Values estimated by a neural network for real and hypothetical materials.

compound, space group, system, theory, remark, IP [eV]
Gd3YO6, R-3, (21-34) surface, ML-r2SCAN+rVV10, -, 4.48
NF3, Pnma, (101) face, ML-r2SCAN+rVV10, -, 9.07
Mn2CrTeS2, Ibam, (010) surface, ML-r2SCAN+rVV10, -, 5.21
Ag3PSe4, Pmn21, (010) face, ML-DFT (r2SCAN), -, 5.35
Na3CuO2, Ibam, (321) surface, ML-DFT (r2SCAN), -, 2.37
Al4SiO8, P-1, (010) face, ML-r2SCAN+rVV10, -, 6.73
Mn2SBr2, Ibam, (100) face, ML-r2SCAN+rVV10, -, 6.18
NaBa3US6, R-3c, (02-21) face, ML-r2SCAN+rVV10, -, 3.84
Zr3Zn4SiO12, P1, (101) face, ML-DFT (r2SCAN), -, 6.51
KF, Fm-3m, (111) face, ML-r2SCAN+rVV10, -, 6.19
Nb2O5, Pbam, (010) face, ML-DFT (r2SCAN), -, 7.74
Ca4VO6, R-3c, (11-20) face, ML-DFT (r2SCAN), -, 2.36
GaVO3(OH)2, P-1, (001) face, ML-DFT (r2SCAN), -, 7.69
NaSrBP2O8, P-1, (1-10) face, ML-DFT (r2SCAN), -, 6.78
Ga4Sb2Te4As2Xe, Pnnm, (011) face, ML-r2SCAN+rVV10, -, 5.12
KLi2VS4, Ama2, (110) face, ML-DFT (r2SCAN), -, 5.51
Al2Se3, P42/mmc, (110) face, ML-DFT (r2SCAN), -, 6.00
SnIrSe, P21/c, (010) surface, ML-r2SCAN+rVV10, -, 5.08
Nd2O2(MoO4), C2/c, (310) surface, ML-r2SCAN+rVV10, 4f levels left out, 6.38
Cd3I2, C2/m, (51-1) face, ML-r2SCAN+D4, -, 5.21
Ba2Ca3Ge2N6, C2/c, (11-1) surface, ML-DFT (r2SCAN), -, 2.44
NaIrSe2, Fd-3m, (100) face, ML-r2SCAN+rVV10, -, 4.39
ZnIn2Cl2F2, C2/m, (31-1) face, ML-r2SCAN+D4, -, 5.43
Bi2ScCrO6, P21/c, (001) face, ML-DFT (r2SCAN), -, 4.46
Re2SiO6, P-31m, (2-1-12) face, ML-DFT (r2SCAN), -, 5.40
MnSc4O8, C2/m, (20-1) surface, ML-DFT (r2SCAN), -, 7.23
TlBaMnTaO6, F-43m, (110) face, ML-DFT (r2SCAN), -, 4.80
CsAg2As, I41/amd, (101) face, ML-DFT (r2SCAN), -, 3.12
CaHf3MgO8, P2, (20-1) surface, ML-DFT (r2SCAN), -, 6.05
AcAsF, Cmce, (100) face, ML-DFT (r2SCAN), -, 3.80
InSbF6, R-3, (10-11) face, ML-r2SCAN+rVV10, -, 6.87
Sm3TaO7, Cmcm, (111) face, ML-DFT (r2SCAN), 4f levels left out, 6.10